Estimates for ideal, clean interfaces

Calculations on a film of Ni₃Ge(110) [Pm3̄m] on WC(112̄0) [P6̄m2] with ML-estimated r2SCAN+rVV10 yield a work of separation of 4.63 J/m².
Calculations on Cmce Ga(100) on Cmcm NbB(111) with ML-estimated r2SCAN+rVV10 yield a work of separation of 2.9 J/m².
With ML-estimated r2SCAN+rVV10, we obtain for a film of LiPd(101̄1) [P6̄m2] on Al₄CO₄(110) [Cmc2₁] (remark: this method failed a lab check: work of separation) a work of separation of 1.65 J/m².
Calculations on a film of Co(0001) [P6₃/mmc] on ErMg(110) [Pm3̄m] with ML-estimated r2SCAN+rVV10 yield a work of separation of 3.34 J/m².